For V3Ni4Fe3, the room-temperature ML-estimated elastic constant C11 is 220 GPa.